Machine-learning estimates, not calculations

Mo migration by the interstitial mechanism in InP [F-43m] (zinc-blende, charge +1) was studied in ML-DFT-r2SCAN, where its migration barrier equals 1.04 eV. N_C-Be_C in 4H-silicon carbide was studied in surrogate DFT-HSE06, where its Eb (energy cost of separating the pair) for (Be_C-N_C)^{-} formed from Be_C^{2-} + N_C^{+} equals 1.17 eV. Carbon diffusing interstitially in gallium arsenide [F-43m] (zinc-blende, q=-1) was studied in estimated DFT-HSE06, where its migration barrier equals 0.89 eV. Within ML-DFT-HSE06, interstitial K next to interstitial Li in C [Fd-3m] is found to have an Eb (energy cost of separating the pair) for (K_i-Li_i)^{2+} formed from K_i^{+} + Li_i^{+} of -0.53 eV.